| Crystal | Method | Mass density [g/cm3] |
|---|---|---|
| glassy silicon strontium yttrium scandium oxynitride (Si₀.₄₂Sr₀.₂₆Y₀.₂₃Sc₀.₀₉O₀.₈₉₁N₀.₄₅₉) | an ML model of a learned potential | 3.9 |